# Approximate values from a learned model for real and hypothetical materials

| Formula | Symmetry | System | Functional | Remark | Result |
|---|---|---|---|---|---|
| Y5Pr5Si3Ge3 | #189 | - | ML-r²SCAN | - | bulk modulus 66 GPa |
| In2Te3 homobilayer | - | - | ML-r²SCAN+rVV10 | this method failed a lab check | work of separation 0.263 J/m² |
| CsSbSe(SeH)4 | P-1 | - | ML-r²SCAN | - | shear modulus 4.39 GPa |
| SnCdAsP | #24 | V(As), at the defect's most favorable μ limit | ML-r²SCAN+rVV10 with HSE06 band edges | further charges may be stable | formation energy with Fermi level in mid gap 1.42 eV |